Rough figures, taken from calculations and perturbed at random

crystal & system & functional & binding energy (positive if they attract) (Nb_Hf(0) + v_O(0) → Nb_Hf–v_O(0)) [eV] \\
\hline
monoclinic HfO2 & Nb_Hf-V_O pair & approximate HSE06 & 1.04 \\